BaZn₂(BO₃)₂ (space group P2₁2₁2₁, no. 19), Oᵢ center, at the allowed chemical potentials that minimize its formation energy by ML-r²SCAN with HSE06 band edges (remark: further charges may be stable) => defect formation energy at mid-gap 2.01 eV
La2WO6 (space group Pmn21), Yb on La's site, in the growth that favours it most by ML-r²SCAN with HSE06 band edges (remark: further charges may be stable) => defect formation energy at mid-gap 0.00 eV
Bi6Ti3MoO18 (space group P1), Sn on Bi's site, in the growth that favours it most by ML-r²SCAN with HSE06 band edges (remark: further charges may be stable) => defect formation energy at mid-gap 1.16 eV
CaSi(BiO₃)₂ (space group R-3, no. 148), Bi_Si center, at the allowed chemical potentials that minimize its formation energy by ML-r²SCAN with HSE06 band edges (remark: further charges may be stable) => defect formation energy at mid-gap 1.08 eV